Values estimated by a neural network.

We ran ML-HSE on Al5AgTe10MoAu3 (Pnma) and found that its high-frequency relative permittivity is 9.3.

We ran ML-r2SCANh on AgTiVO5 (Pnma) and found that its high-frequency relative permittivity is 4.87.

When Ba3In2P4 (Pnnm) is calculated with ML-r²SCAN, the r2SCAN electronic dielectric constant is 8.7.

We ran ML-HSE on VO2 (P1) and found that its high-frequency relative permittivity is 6.30.

When Ba2NCl (R-3m) is calculated with ML-r2SCAN and r2SCAN+rVV10, the high-frequency relative permittivity is 4.77.

We ran ML-HSE06, on the structure from r2SCAN on HfMo2O8 (P213) and found that its electronic contribution to the relative permittivity at the HSE06 level is 3.34.

When ZrSn2O6 (P-4m2) is calculated with ML-r²SCAN, the r2SCAN electronic dielectric constant is 4.27.

When Hf24SnGe7O64 (P-42m) is calculated with ML-HSE, the high-frequency relative permittivity is 4.14.

We ran ML-HSE on ZnCdSbBr (Pmma) and found that its high-frequency relative permittivity is 6.24.

When B8SbP7 (F-43m) is calculated with ML-r²SCAN, the r2SCAN electronic dielectric constant is 9.2.

We ran ML-r²SCAN on Pb3V2O8 (C2) and found that its high-frequency relative permittivity is 4.93.

When Sr2InNbO6 (P21/c) is calculated with ML-HSE, the high-frequency relative permittivity is 4.07.

We ran ML-r²SCAN on TlGaGeF6 (C2) and found that its high-frequency relative permittivity is 2.53.

We ran ML-r2SCAN+U and HSE06 on BaSnAgF7 (P2/c) and found that its high-frequency relative permittivity is 2.31.

We ran ML-r²SCAN on Ti3WN6 (Cmc21) and found that its r2SCAN electronic dielectric constant is 11.7.

We ran ML-r²SCAN on Cd2GaTaO6 (R3) and found that its r2SCAN electronic dielectric constant is 4.74.

We ran ML-HSE on CaSO4 (P3121) and found that its high-frequency relative permittivity is 2.46.

When Ba3ZnSn2O6 (P-3m1) is calculated with ML-HSE, the high-frequency relative permittivity is 4.57.

We ran ML-r²SCAN on La2Mg3AlN5 (Pm) and found that its r2SCAN electronic dielectric constant is 6.49.

We ran ML-r²SCAN on ZnZrTa2O8 (C2/c) and found that its high-frequency relative permittivity is 4.78.

We ran ML-r²SCAN on PdGeO3 (R-3) and found that its r2SCAN electronic dielectric constant is 5.99.

When Ba2Fe2O5 (Cmcm) is calculated with ML-HSE, the high-frequency relative permittivity is 4.39.

When LuY2CuO6 (P-1) is calculated with ML-r²SCAN, the high-frequency relative permittivity is 5.61.

We ran ML-r2SCAN+rVV10 and PBEsol+U on AgBe2InTe4 (I-42m) and found that its high-frequency relative permittivity is 9.1.